Estimates for ideal, clean interfaces

Within surrogate r2SCAN+rVV10, hexagonal NbN(101̄1)/cubic GaP(110) (remark: this method failed a lab check: work of separation) is found to have a work of separation W_sep of 2.33 J m-2.